Neural-network predictions for known or invented materials (not calculations)

Ni1 S1 Tl1 (space group I4<sub>1</sub>/a) by ML-r2SCAN meta-GGA -> reflectance R(λ<sub>dip</sub>) 37.2 %
Sr4Cd4Al19 (space group I-43m) by ML-r2SCAN meta-GGA -> Young modulus 78 GPa
Au4 Ga1 Y3 (space group R-3m) by ML-r2SCAN meta-GGA -> Drude plasma energy (maximum over directions) 3.84 eV
Ba1 Ca1 Y1 (space group P3m1) by ML-r2SCAN meta-GGA -> solar absorptance of an opaque sample 41.1 %
Fe1 P4 (space group C2/c), missing phosphorus atom by ML-r²SCAN with HSE06 band edges (remark: further charges may be stable) -> (+/0) charge transition level below the CBM 1.08 eV
Al2 Os2 Si1 (space group P4/mmm) by ML-r2SCAN meta-GGA -> volume-normalised absorption cross-section of a small spherical particle in water over 400–700 nm 10.6 μm²/μm³
Ca1 S9 (space group P1) by ML-r2SCAN meta-GGA -> net magnetic moment μ 0.000 μB/atom
Lu5 Ni5 O13 (space group P2/m) by ML-r2SCAN meta-GGA -> DOS(E<sub>F</sub>) 0.121 per eV per atom
Ca2 Hg6 Sr1 Te9 (space group P-3m1) by ML-HSE06 hybrid DFT -> reflectance in the transparent region below the gap 0.249
C1 Ga2 O1 (space group P-4m2) by ML-r2SCAN meta-GGA -> total intensity of the IR-active modes 3357 km/mol
Au2 Ge7 Rb6 Ru1 (space group C2/m) by ML-r²SCAN shifted to the HSE06 gap -> refractive index along the c axis at 589 nm 3.83
Fe3 Mn1 O24 Te2 V6 (space group P1) by ML-r²SCAN+U shifted to the HSE06 gap -> birefringence value (Δn) at λ = 589 nm 0.171
Fd-3m La<sub>2</sub>Hf<sub>2</sub>O<sub>7</sub> (110) on I-42d CuInSe<sub>2</sub> (110) by ML-r²SCAN+rVV10 with HSE06 band edges -> conduction-band edge of the film above that of the substrate 2.83 eV
Cl6 Cr1 Tm1 (space group C2) by ML-HSE06 hybrid DFT (remark: 4f levels left out) -> estimated electronic band gap E<sub>g</sub> with SOC included 4.03 eV
Co2 Cu1 Ge2 (space group Pmma) by ML-r2SCAN meta-GGA -> crystallographic density D<sub>x</sub> 8.53 g cm⁻³
P4<sub>1</sub>2<sub>1</sub>2 SiO<sub>2</sub> (100) on P2/c YTaO<sub>4</sub> (001), fit 2 by ML-r²SCAN+rVV10 with HSE06 band edges -> conduction-band edge of the film above that of the substrate 1.34 eV